Machine-learning estimates, not calculations

Cl substituting for C paired with the Mn_Si substitutional defect at nearest-neighbour distance in 3C-SiC was studied in ML-estimated HSE06, where its equilibrium binding energy at mid-gap equals 1.89 eV.
Within ML-estimated HSE06, a single Si vacancy in the first coordination shell of one Sn atom in place of a host Si atom in β-Si3N4 is found to have a stabilization energy of the pair in Sn_Si(0) + v_Si(-4) → Sn_Si–v_Si(-4) of 0.65 eV.